According to ML-DFT (r2SCAN), GeNi5Ga7 (Imm2) has a daylight transmittance of a 10 nm film of 25.4 %.
At the ML-DFT (r2SCAN) level, MnAlCrGeIrPt3 (Pm) shows a daylight transmittance of a 10 nm film of 20.6 %.
At the ML-DFT (r2SCAN) level, Al6PtSc2Si4 (R-3m) shows a daylight transmittance of a 10 nm film of 21.8 %.
According to ML-r2SCAN+rVV10, Y6As5Te (C2/m) has a daylight transmittance of a 10 nm film of 40.5 %.
At the ML-DFT (r2SCAN) level, Ca2Au3AlGa4 (P-4m2) shows a daylight transmittance of a 10 nm film of 30.3 %.
According to ML-DFT (r2SCAN), Ta2MgGe2 (P4/mbm) has a daylight transmittance of a 10 nm film of 22.4 %.
At the ML-DFT (r2SCAN) level, MoInSi4 (C2/m) shows a daylight transmittance of a 10 nm film of 20.4 %.
According to ML-DFT (r2SCAN), Ni3MgSc2Si4 (P-4m2) has a daylight transmittance of a 10 nm film of 27.1 %.
At the ML-r2SCAN+rVV10 level, ScInSb2 (P4/mmm) shows a daylight transmittance of a 10 nm film of 20.5 %.
At the ML-DFT (r2SCAN) level, Pd3CuAl2 (P4/mmm) shows a daylight transmittance of a 10 nm film of 43.3 %.
At the ML-DFT (r2SCAN) level, Sn2Zn3 (Immm) shows a daylight transmittance of a 10 nm film of 12.3 %.
At the ML-DFT (r2SCAN) level, ZnRuScB (I-4m2) shows a daylight transmittance of a 10 nm film of 21.2 %.
At the ML-DFT (r2SCAN) level, Pt3Ir2AlZr2 (P63/mmc) shows a daylight transmittance of a 10 nm film of 19.9 %.
At the ML-DFT (r2SCAN) level, GaAuCuSc (F-43m) shows a daylight transmittance of a 10 nm film of 27.3 %.
At the ML-DFT (r2SCAN) level, BaZn2GaPd6Au4 (I4mm) shows a daylight transmittance of a 10 nm film of 26.9 %.
According to ML-DFT (r2SCAN), Mg4Ni5Ga (P4/mmm) has a daylight transmittance of a 10 nm film of 38.1 %.
According to ML-r2SCAN+rVV10, Sr2GeC (Immm) has a daylight transmittance of a 10 nm film of 51.9 %.
At the ML-DFT (r2SCAN) level, In2AuBa (I4/mmm) shows a daylight transmittance of a 10 nm film of 33.9 %.
According to ML-DFT (r2SCAN), ordered Y5ZnTe2.5S1.5 (R-3m) has a daylight transmittance of a 10 nm film of 51.6 %.
At the ML-DFT (r2SCAN) level, Zr2IrSiP2 (Pmc21) shows a daylight transmittance of a 10 nm film of 23.7 %.
At the ML-r2SCAN+rVV10 level, CrCu2AgTe4 (I-42m) shows a daylight transmittance of a 10 nm film of 51.9 %.
At the ML-DFT (r2SCAN) level, ordered Ta1.5Nb1.5In3C2 (I41md) shows a daylight transmittance of a 10 nm film of 20.1 %.
At the ML-DFT (r2SCAN) level, F2Zn2Au (Cmmm) shows a daylight transmittance of a 10 nm film of 67.1 %.
At the ML-DFT (r2SCAN) level, Pt5Pd18Ir10Ag3 (Cmmm) shows a daylight transmittance of a 10 nm film of 15.9 %.